ZnCrSF5 (P1), (210) surface, from the bulk band edges
functional: ML-HSE06
VBM depth below vacuum: 8.06 eV

La$_{3}$SiAs$_{4}$F(011) slab (Pnma), from the bulk band edges
functional: ML-HSE06
VBM depth below vacuum: 4.06 eV

Sr$_{2}$NbN$_{3}$(110) slab (C2/c), from the bulk band edges
functional: ML-HSE06
VBM depth below vacuum: 3.32 eV

LiIn$_{2}$SbTe$_{2}$(116) slab (I-4m2), from the bulk band edges
functional: ML-r2SCAN+rVV10
VBM depth below vacuum: 5.18 eV

CaLaMgTaO6 (Pc), (010) surface, from the bulk band edges
functional: ML-HSE06
VBM depth below vacuum: 7.65 eV

La4N2Se2O (C2/m), (20-1) surface, from the bulk band edges
functional: ML-r2SCAN
VBM depth below vacuum: 4.59 eV

Sr$_{2}$ZnWS$_{6}$(112) slab (I4/m), from the bulk band edges
functional: ML-r2SCAN
VBM depth below vacuum: 5.93 eV

Sr$_{3}$HfO$_{5}$(101) slab (Pnma), from the bulk band edges
functional: ML-HSE06
VBM depth below vacuum: 5.04 eV

ordered Zr$_{0.75}$Ti$_{0.25}$O$_{2}$(100) slab (Ia-3), from the bulk band edges
functional: ML-HSE06
VBM depth below vacuum: 7.80 eV

La(NH3)Br3 (P-1), (010) surface, from the bulk band edges
functional: ML-r2SCAN+rVV10
VBM depth below vacuum: 7.25 eV

strontium aluminum fluoride(101) slab (Immm), from the bulk band edges
functional: ML-r2SCAN
VBM depth below vacuum: 8.98 eV

PbMgSe$_{2}$(0001) slab (R-3m), from the bulk band edges
functional: ML-HSE06
VBM depth below vacuum: 3.84 eV

SrBeBiH(01-18) slab (R-3m), from the bulk band edges
functional: ML-HSE06
VBM depth below vacuum: 3.83 eV

Hf2ZrZn2Cd4O12 (P2), (011) surface, from the bulk band edges
functional: ML-HSE06
VBM depth below vacuum: 7.00 eV

Tl$_{2}$Hg$_{6}$Se$_{3}$S$_{6}$(113) slab (P-1), from the bulk band edges
functional: ML-HSE06
VBM depth below vacuum: 5.90 eV

CaTi$_{2}$SnO$_{6}$(0001) slab (R3), from the bulk band edges
functional: ML-r2SCAN
VBM depth below vacuum: 4.82 eV

Ag$_{16}$FeAl$_{7}$B$_{8}$O$_{32}$(100) slab (I-4), from the bulk band edges
functional: ML-r2SCAN
VBM depth below vacuum: 5.62 eV

SrCl$_{2}$·6H$_{2}$O(0001) slab (P321), from the bulk band edges
functional: ML-HSE06
VBM depth below vacuum: 8.24 eV

Sr$_{2}$AlSbP$_{3}$N(0001) slab (P-3m1), from the bulk band edges
functional: ML-HSE06
VBM depth below vacuum: 4.36 eV

ordered Mg$_{0.25}$Zn$_{0.75}$S(10-4) slab (C2), from the bulk band edges
functional: ML-r2SCAN+rVV10
VBM depth below vacuum: 6.44 eV

BaCa$_{2}$O$_{3}$(011) slab (Immm), from the bulk band edges
functional: ML-HSE06
VBM depth below vacuum: 3.46 eV

CaHfO3 (Pnma), (210) surface, from the bulk band edges
functional: ML-r2SCAN
VBM depth below vacuum: 6.51 eV

KMgCrO$_{4}$·H$_{2}$O(100) slab (Pmn2$_{1}$), from the bulk band edges
functional: ML-HSE06
VBM depth below vacuum: 6.18 eV

NdLuO$_{3}$(10-11) slab (P3$_{1}$21), from the bulk band edges
functional: ML-HSE06
remark: 4f levels left out
VBM depth below vacuum: 6.23 eV

K$_{3}$Ga$_{3}$Hg$_{2}$Ge$_{4}$Se$_{16}$(110) slab (P4$_{3}$), from the bulk band edges
functional: ML-r2SCAN+rVV10
VBM depth below vacuum: 5.53 eV

RbSiCN$_{3}$(10-10) slab (P6$_{3}$), from the bulk band edges
functional: ML-r2SCAN
VBM depth below vacuum: 4.28 eV

strontia(201) slab (Pbcm), from the bulk band edges
functional: ML-r2SCAN+rVV10
VBM depth below vacuum: 3.74 eV

YAgTeSe(10-2) slab (P2$_{1}$), from the bulk band edges
functional: ML-r2SCAN+rVV10
VBM depth below vacuum: 5.28 eV

Mg$_{7}$Mo$_{8}$O$_{30}$(O$_{2}$) (C2), (10-1) facet, from the bulk band edges
functional: ML-HSE06
VBM depth below vacuum: 8.51 eV

Y2ZnF8 (C2/m), (001) surface, from the bulk band edges
functional: ML-r2SCAN+U
VBM depth below vacuum: 9.00 eV

AgMoF$_{6}$(010) slab (P-1), from the bulk band edges
functional: ML-HSE06
VBM depth below vacuum: 7.42 eV

Co$_{3}$OF$_{5}$(10-2) slab (P-1), from the bulk band edges
functional: ML-HSE06
VBM depth below vacuum: 7.39 eV